# Surrogate-model predictions for real and hypothetical materials (not simulated directly)

## Au (001)–Ca-terminated CaSnO3 (010) interface
ML-r²SCAN+rVV10 results
remark: this method failed a lab check
work of interfacial separation per unit area: 0.85 J/m2

## Ru (0001)–WO2 (111) interface
ML-r²SCAN+rVV10 results
remark: this method failed a lab check
work of interfacial separation per unit area: 2.46 J/m2

## Re (0001)–CaO (001) interface
ML-r²SCAN+rVV10 results
remark: this method failed a lab check
work of interfacial separation per unit area: 1.00 J/m2

## Cu3Au (111)–O-terminated PdCoO2 (0001) interface
ML-r²SCAN+rVV10 results
remark: this method failed a lab check
work of interfacial separation per unit area: 2.63 J/m2

## TiN (001)–β-silicon nitride-type Si3N4 (0001) interface
ML-r²SCAN+rVV10 results
remark: this method failed a lab check
work of interfacial separation per unit area: 1.84 J/m2

## W (110)–Al2SiO5 (101) interface
ML-r²SCAN+rVV10 results
remark: this method failed a lab check
work of interfacial separation per unit area: 1.24 J/m2

## Cd(0001) on NaTaO3(010) (orthorhombic perovskite structure)
ML-r²SCAN+rVV10 results
remark: this method failed a lab check
work of interfacial separation per unit area: 0.45 J/m2

## Ta (110)–corundum-type Ga2O3 (11−20) interface
ML-r²SCAN+rVV10 results
remark: this method failed a lab check
work of interfacial separation per unit area: 3.37 J/m2

## Cr (110)–Ni2Si (210) interface
ML-r²SCAN+rVV10 results
remark: this method failed a lab check
work of interfacial separation per unit area: 4.24 J/m2

## Al (111)–KBr (001) interface
ML-r²SCAN+rVV10 results
remark: this method failed a lab check
work of interfacial separation per unit area: 0.26 J/m2

## Co (0001)–MoC (10−11) interface
ML-r²SCAN+rVV10 results
remark: this method failed a lab check
work of interfacial separation per unit area: 3.94 J/m2

## Cu (111)–CdF2 (111) interface
ML-r²SCAN+rVV10 results
remark: this method failed a lab check
work of interfacial separation per unit area: 0.78 J/m2

## TiAl (101)–MoSi2 (001) interface
ML-r²SCAN+rVV10 results
remark: this method failed a lab check
work of interfacial separation per unit area: 3.67 J/m2

## Pt(111) on YF3(001) (β-YF3 structure)
ML-r²SCAN+rVV10 results
remark: this method failed a lab check
work of interfacial separation per unit area: 0.66 J/m2

## Pt (111)–LiYF4 (112) interface
ML-r²SCAN+rVV10 results
remark: this method failed a lab check
work of interfacial separation per unit area: 0.49 J/m2

## Pt(001) on KBr(001) (rock salt structure)
ML-r²SCAN+rVV10 results
remark: this method failed a lab check
work of interfacial separation per unit area: 0.63 J/m2

## CoAl (110)–BaO-terminated BaZrO3 (001) interface
ML-r²SCAN+rVV10 results
remark: this method failed a lab check
work of interfacial separation per unit area: 0.85 J/m2

## Cu (001)–Sr-terminated SrHfO3 (101) interface
ML-r²SCAN+rVV10 results
remark: this method failed a lab check
work of interfacial separation per unit area: 1.09 J/m2

## Sr (111)–TaSi2 (10−11) interface
ML-r²SCAN+rVV10 results
remark: this method failed a lab check
work of interfacial separation per unit area: 2.01 J/m2

## Bi (0001)–PdSi (011) interface
ML-r²SCAN+rVV10 results
remark: this method failed a lab check
work of interfacial separation per unit area: 0.92 J/m2

## Au (001)–Ti-terminated Ti2AlN (0001) interface
ML-r²SCAN+rVV10 results
remark: this method failed a lab check
work of interfacial separation per unit area: 4.58 J/m2

## Sr(111) on LiF(001) (rock salt structure)
ML-r²SCAN+rVV10 results
remark: this method failed a lab check
work of interfacial separation per unit area: 0.19 J/m2

## Ce (001)–4H-type SiC (11−20) interface
ML-r²SCAN+rVV10 results
remark: this method failed a lab check
work of interfacial separation per unit area: 3.20 J/m2

## Tl (0001)–Hf-terminated SrHfO3 (101) interface
ML-r²SCAN+rVV10 results
remark: this method failed a lab check
work of interfacial separation per unit area: 0.66 J/m2

## Na (110)–Mo-terminated Mo3Si (110) interface
ML-r²SCAN+rVV10 results
remark: this method failed a lab check
work of interfacial separation per unit area: 1.44 J/m2

## Cu (001)–TiC (110) interface
ML-r²SCAN+rVV10 results
remark: this method failed a lab check
work of interfacial separation per unit area: 3.63 J/m2

## CuZn(110) on Li3PO4(110) (lithiophosphate structure)
ML-r²SCAN+rVV10 results
remark: this method failed a lab check
work of interfacial separation per unit area: 0.43 J/m2

## Mg (0001)–C-terminated WC (0001) interface
ML-r²SCAN+rVV10 results
remark: this method failed a lab check
work of interfacial separation per unit area: 4.44 J/m2

## TiAl(101) on Ni2Si(101) (Co2Si structure)
ML-r²SCAN+rVV10 results
remark: this method failed a lab check
work of interfacial separation per unit area: 3.95 J/m2

## Cu (111)–α-cristobalite-type SiO2 (001) interface
ML-r²SCAN+rVV10 results
remark: this method failed a lab check
work of interfacial separation per unit area: 1.62 J/m2

## CuZn (110)–LiF (001) interface
ML-r²SCAN+rVV10 results
remark: this method failed a lab check
work of interfacial separation per unit area: 0.31 J/m2

## Fe (110)–MoSi2 (001) interface
ML-r²SCAN+rVV10 results
remark: this method failed a lab check
work of interfacial separation per unit area: 4.28 J/m2